## glassy Zr0.7La0.24Si0.06O1.88
ML-DFT (r2SCAN) results
remark: a learned potential made the glass
static dielectric constant: 23

## SrF2(110) with an Os(0001) overlayer
ML-r2SCAN+rVV10 with HSE06 band edges results
electron Schottky barrier: 4.2 eV

## melt-quenched amorphous Ni0.52Ta0.48
ML-DFT (r2SCAN) results
remark: a learned potential made the glass; the modulus is about 15% above a fully relaxed glass's
E: 148 GPa

## orthorhombic InCu8Sc3 (C222_1)
ML-DFT (r2SCAN) results
bare plasma frequency ωpl: 3.1 eV

## NaLiAl2Te4O16 (Cmmm)
ML-DFT (r2SCAN) results
CBM effective mass: 0.4 m₀

## rhombohedral TaAg3TeS3 (R3m)
ML-DFT (r2SCAN) results
predicted energy gap: 1.8 eV

## Nb3Ir/GaN(000-1) Schottky junction
ML-DFT (r2SCAN) results
interfacial energy: 1.1 J/m^2

## monoclinic TiGe23N32 (C2/m), (100) slab
ML-DFT (r2SCAN) results
ionization potential (IP): 5.7 eV

## RbLi(BH4)2 (Cmc21)
ML-DFT (r2SCAN) results
CBM effective mass: 0.8 m₀

## glassy Mg0.26Sb0.43Se0.31
ML-r2SCAN+rVV10 results
remark: a learned potential made the glass
dens.: 5.0 g/cm3

## Al0.4375Ga0.5625As0.25Sb0.75/MgS1−xTex (x = 0.375) interface, pseudomorphic on InAs(001)
ML-HSE06 with spin–orbit coupling results
remark: this method failed a lab check
valence band lineup (Al0.4375Ga0.5625As0.25Sb0.75 measured from MgS0.625Te0.375): 1.5 eV

## rhombohedral PuCaCl6 (R-3)
ML-r2SCAN+rVV10 results
hole eff. mass: 6 m₀